Compound  Symmetry  Case  Functional  Remark  Result
AgRuO(PO4)  Cc, monoclinic  -  ML-r2SCAN+rVV10  -  formation enthalpy -1.52 eV/atom
Fddd Ag2SO4(001) on Fd-3m Ge(110), fit 4  -  -  ML-r2SCAN+rVV10 with HSE06 band edges  -  valence band offset (Ag2SO4 relative to Ge) -2.30 eV
Nb2WO7F  Cmmm  -  ML-DFT-HSE06  -  predicted electronic band gap 0.05 eV
Ca2AgSbS4  Fmm2  Ca on Ag's site  ML-r2SCAN with HSE06 band edges  further charges may be stable  (+/0) charge transition level above the VBM 1.46 eV
EuMnI4  C2/m, monoclinic  -  ML-r2SCAN+U+rVV10  -  formation enthalpy -1.31 eV/atom
1L-MoS2/a-Si0.6Sc0.4O1.8 interface  -  -  ML-r2SCAN with hybrid band edges  a learned potential made the glass; this method failed a lab check  electron injection barrier 2.70 eV
Al0.9375Ga0.0625As0.75Sb0.25/In0.5Al0.5As0.6875P0.3125 heterostructure on a (001) InP substrate  -  -  ML-HSE06+SOC  this method failed a lab check  conduction band offset (In0.5Al0.5As0.6875P0.3125 relative to Al0.9375Ga0.0625As0.75Sb0.25) -0.10 eV
Hf2ZrMn3F18  Pnma, orthorhombic  -  ML-DFT-HSE06  -  predicted electronic band gap 5.62 eV
Cd11Zn4InAsSe15  Cm, monoclinic  (001)-oriented surface  ML-DFT-r2SCAN  -  surface energy σ 0.45 J/m^2
Hg2Mg3SeTe4  I-4m2  Mg migration by the interstitial mechanism, charge: 2, path: the easiest  ML-HSE06 on a learned potential's paths  -  migration barrier 0.66 eV
V3Ba2Pd2Mg  P3  -  ML-DFT-PBEsol  -  formation enthalpy -0.06 eV/atom
ZnNi2Sr  Fm-3m, cubic  -  ML-PBEsol+SOC  -  ρ(300 K) 19.2 uOhm cm